In3La (P63/mmc, no. 194), migration of the In interstitial, path: the easiest; ML-r2SCAN on a learned potential's paths; migration barrier E_m: 0.15 eV
MoSc on amorphous ZrO2 with 7 O/nm² between them; ML-r2SCAN (remark: a learned potential made the glass; this method failed a lab check); effective work function (EWF): 3.53 eV
GaMg2AsN4 (R3, no. 146); ML-r2SCAN; r2SCAN high-frequency relative permittivity: 4.64
amorphous Ge0.24Te0.18Se0.58; an ML model of a learned potential; mass density ρ_m: 4.28 g/cm3
amorphous Al0.73Si0.23P0.04O1.655; ML-r2SCAN+rVV10 (remark: a learned potential made the glass); energy of formation: -3.11 eV per atom
GeSi4C5 (P-1, no. 2); ML-r2SCANh; static dielectric constant ε_0: 10.1
CdZn2GeTe3Se (Cm, no. 8), native Zn interstitial; an ML model of the study of a defect (r2SCAN+rVV10, against HSE06's band edges) (remark: further charges may be stable); defect formation energy E_f (E_F at midgap, most favorable chemical potentials): 2.22 eV
amorphous Si0.62La0.27Ta0.11O1.92; ML-r2SCAN (remark: a learned potential made the glass); estimated band gap including tail states: 4.30 eV
BeNa2I4(100) surface (Pnma, no. 62); ML-r2SCAN+rVV10; IP: 6.52 eV
YInO3/Sr0.5Pb0.5Hf0.5Ti0.5O3 on a (001) Ba0.5Pb0.5Hf0.75Sn0.25O3 substrate; an ML model of a dielectric-dependent hybrid+SOC (remark: this method failed a lab check); valence band step from Sr0.5Pb0.5Hf0.5Ti0.5O3 to YInO3: -0.61 eV
amorphous Mg70Ta30 oxide; ML-r2SCAN with HSE06's shift (remark: a learned potential made the glass; this method failed a lab check); estimated band gap energy by the Tauc method: 5.05 eV
AlAsSb (Sb content 93.75%)/In0.6875Al0.3125As0.5Sb0.5 on a (001) GaSb substrate; ML-HSE06+SOC (remark: this method failed a lab check); valence band step from In0.6875Al0.3125As0.5Sb0.5 to AlAs0.0625Sb0.9375: -0.11 eV
arsenic pentasulfide (C2/c, no. 15); ML-r2SCAN+rVV10; electron band mass: 0.89 m₀
Rb2AlCdPH6 (P212121); ML-r2SCAN+rVV10; estimated band gap E_g: 3.17 eV
Ge3S5(110) surface (C2/m, no. 12); ML-RPBE; E_ads(H) from RPBE: 0.63 eV
Mn2NbSc (P4/mmm, no. 123); ML-r2SCAN; plasma frequency ω_p: 4.46 eV
1L-PtS2 supported on VN(100); ML-r2SCAN+rVV10 with HSE06 band edges (remark: this method failed a lab check); n-type Schottky barrier height: 0.65 eV
Au6Ag5Mg (Cmmm, no. 65), Mg and Au on each other's sites, charge: 0; ML-r2SCAN; E_f (close antisite pair): 0.17 eV
ZnAs2 (C2/c), (001) surface, from the bulk band edges; ML-HSE06; IP: 4.86 eV
ZrW2 on ZnO(10-10); ML-r2SCAN with HSE06 band edges (remark: this method failed a lab check); n-type Schottky barrier height: -0.18 eV
Lu2Sc2AlGaB2O12 (P-1); ML-r2SCAN; r2SCAN high-frequency relative permittivity: 3.81
film of La(001) on MgF2(100); ML-r2SCAN+rVV10 (remark: this method failed a lab check); interfacial cleavage energy: 0.64 J m⁻²
ZnBa2SO6 (Fm-3m, no. 225), neutral vacant O site, O-rich conditions; ML-HSE06; E_form: 2.69 eV
TiNiNa2O4 (C2/c, no. 15); ML-r2SCAN+U (remark: without LO-TO splitting); highest Γ-point phonon frequency: 653 cm⁻¹